W3NiNa2O8 (Pnn2, No. 34) / ML-r2SCAN+U / hole mass: 1.5 m_e
amorphous ZrO2 with a crystalline MoScN2 overlayer / ML-r2SCAN (remark: a learned potential made the glass) / unrelaxed work of separation: 2.2 J/m²